Machine-learning estimates for materials that may not exist (not calculations):

[ML-r2SCAN+rVV10 with HSE06 band edges] film of Li₂Se(111) on rhombohedral LaAlO₃(0001): valence offset (film less substrate) = 2.72 eV
[ML-r2SCAN+rVV10 with HSE06 band edges] film of cubic CdSe(110) on RuSb₂(110), coincidence cell 2: valence offset (film less substrate) = -0.69 eV
[ML-r2SCAN+rVV10 with HSE06 band edges] film of MgTe₂O₅(010) on V₂O₅(001): valence offset (film less substrate) = 2.23 eV
[ML-r2SCAN+rVV10 with HSE06 band edges] Fm-3m CaF2(111) on Fm-3m GeTe(110): valence offset (film less substrate) = -5.42 eV
[ML-r2SCAN+rVV10 with HSE06 band edges] R-3m Sb2Te3(0001) on F-43m InAs(111)A: valence offset (film less substrate) = -0.25 eV
[ML-r2SCAN+rVV10 with HSE06 band edges] film of AlSb(110) on Li₃As(0001): valence offset (film less substrate) = 0.03 eV
[ML-r2SCAN+rVV10 with HSE06 band edges] film of LaLuO₃(100) on AuI(001): valence offset (film less substrate) = -1.26 eV
[ML-r2SCAN+rVV10 with HSE06 band edges] film of MgAl₂O₄(110) on trigonal SiO₂(01-11), coincidence cell 3: valence offset (film less substrate) = 0.98 eV
[ML-r2SCAN+rVV10 with HSE06 band edges] film of MgI₂(0001) on Ag₂BaSnS₄(001): valence offset (film less substrate) = -1.71 eV
[ML-r2SCAN+rVV10 with HSE06 band edges] film of BaSnO₃(100) on YOF(0001): valence offset (film less substrate) = 0.54 eV
[ML-r2SCAN+rVV10 with HSE06 band edges] P42/mnm MnO2(110) on P21/c Ag2SiS3(001): valence offset (film less substrate) = -1.00 eV
[ML-r2SCAN+rVV10 with HSE06 band edges] film of BaSrTi₂O₆(100) [perovskite (110)] on Bi₂Te₂S(0001): valence offset (film less substrate) = -1.71 eV